These calculated values have been blurred a little, so none is exact.

The approximate r2SCAN meta-GGA shift in band alignment of In0.5Al0.5As with respect to InP for Ga in place of Al or In at the interface of In0.5Al0.5As on InP(001) (1.43×10¹⁴ per cm²) is 0.0 eV.
For Se in place of Ge at the interface of GaAs on Ge(110) (1.46×10¹⁴ per cm²), the energy of segregation from the germanium interior to the interface expected from approximate HSE06 hybrid DFT is about -0.40 eV.
Turning to Mg migration by the vacancy mechanism in Rh (Fm-3m, fcc, on Rh's site, paired with a vacancy of Rh), the approximate r2SCAN meta-GGA 3D migration barrier amounts to about 1.87 eV.
Density functional theory with approximate r2SCAN meta-GGA puts the energy of the lowest-lying structure found with net charge -2 and pair distance 4.45 Å, referenced to the closest pair for a N-on-O substitution paired with a Sc-on-Hf substitution in monoclinic hafnium dioxide at about -0.2 eV.
Applied to a WTeS/MoSSe van der Waals heterostructure (remark: this method failed a lab check: barrier for holes), approximate r2SCAN+rVV10 with HSE06 band edges gives the valence band discontinuity ΔEv (positive if higher in MoSSe) as 0.04 eV.
Turning to bismuth occupying the nitrogen site at the boundary between the Al0.25Ga0.75N layer and the underlying GaN(0001) (sheet concentration of 0.95×10¹⁴ atoms/cm²), the approximate r2SCAN meta-GGA energy of segregation to the interface from within Al0.25Ga0.75N amounts to about -0.39 eV.
With exchange and correlation described by approximate r2SCAN with HSE06 band edges, the Schottky barrier Φn for a film of PtTe on Si(111) (remark: this method failed its lab check) is 0.93 eV.
Based on approximate HSE06 hybrid DFT, the metastable (+2/+1) CTL below the CBM for a Hf-on-La substitution paired with a Si-on-La substitution in hexagonal lanthanum(III) oxide is estimated at about 0.05 eV.
With approximate HSE06 hybrid DFT, the association energy (Fermi energy at the valence band edge, positive if bound) for a Sc-on-Si substitution paired with H at an interstitial site in 4H-silicon carbide is 1.2 eV.
Property: diffusion activation energy Q; system: Ir-vacancy-assisted migration of Ir-site Al in Ir (iridium); approximate r2SCAN meta-GGA value: 3.79 eV.
What does approximate HSE06+SOC give for the energy change on segregation from the bulk of P_Si at the a-Ti0.50Si0.50/Si contact (plane 4, site 8, 4 Si neighbours, wide sample 1)? about -0.36 eV.
